Machine-learning estimates, not calculations

compound; symmetry; system; functional; remark; result
m-hafnia; -; Na at the Hf position neighboring Sr at the Hf position; ML-predicted HSE; shallow levels aren't counted; acceptor ionization energy (0/-1) 0.88 eV
BN; F-43m; C on N's site next to Si on N's site; estimated HSE; -; E_bind (> 0 is attractive) for Fermi level at the valence band maximum 2.08 eV
zinc-blende cadmium telluride; -; W at the Cd position neighboring a vacancy on the Te sublattice; ML-HSE; -; E_bind (> 0 is attractive) for Fermi level in the middle of the gap 0.12 eV
4H-silicon carbide; -; Au at the C position neighboring Lu at the Si position; surrogate HSE; -; E_bind (> 0 is attractive) for (Au_C-Lu_Si) (q = 0) from Au_C (q = +1) + Lu_Si (q = -1) 1.68 eV
wurtzite zinc(II) oxide; -; Fe at the Zn position neighboring Mg at the Zn position; ML-HSE; shallow levels aren't counted; (+1/0) CTL above the VBM 1.82 eV
MgO; Fm-3m; Be on Mg's site next to Be on Mg's site; surrogate HSE; shallow levels aren't counted; (-1/-2) CTL below the CBM 0.47 eV
low quartz (silicon dioxide); -; H interstitial neighboring the Li interstitial; ML-HSE; shallow levels aren't counted; (+2/0) CTL above the VBM 3.59 eV
α-germanium; -; substitutional C impurity neighboring the Cu interstitial; surrogate HSE; -; E_bind (> 0 is attractive) for (C_Ge-Cu_i) (q = +1) from C_Ge (q = 0) + Cu_i (q = +1) 0.03 eV
Rh (rhodium metal); Fm-3m, No. 225; Ag–vacancy pair moving on the Rh sublattice, fcc; ML-estimated r²SCAN; -; migration barrier 1.84 eV
AlAs; F-43m; S migration by the vacancy mechanism, zinc-blende, on As's site, paired with a vacancy of As, charge 0; ML-predicted r²SCAN; -; migration barrier 2.52 eV
HfSiO4 (hafnium orthosilicate); I4_1/amd, No. 141; N at the O position neighboring the Fe interstitial; ML-predicted HSE; -; E_bind (> 0 is attractive) for (N_O-Fe_i) (q = +2) from N_O (q = 0) + Fe_i (q = +2) 1.91 eV
beta-gallium(III) oxide; -; C at the Ga position neighboring Fe at the Ga position; estimated HSE; -; E_bind (> 0 is attractive) for (C_Ga-Fe_Ga) (q = +1) from C_Ga (q = +1) + Fe_Ga (q = 0) 0.13 eV
hexagonal germania; -; B at the Ge position neighboring P at the Ge position; ML-estimated HSE; shallow levels aren't counted; (+1/0) CTL above the VBM 1.01 eV
α-Al2O3; R-3c; interstitial Co next to interstitial Co; estimated HSE; -; E_bind (> 0 is attractive) for (Co_i-Co_i) (q = +3) from Co_i (q = +1) + Co_i (q = +2) -0.47 eV
zinc-blende ZnTe; -; N at the Te position neighboring P at the Te position; ML-estimated HSE; -; E_bind (> 0 is attractive) for (N_Te-P_Te) (q = -2) from N_Te (q = -1) + P_Te (q = -1) -0.23 eV
CaF2 (calcium fluoride); Fm-3m, No. 225; migration of the Sb interstitial, fluorite-type, net charge +5; estimated r²SCAN; -; migration barrier 3.02 eV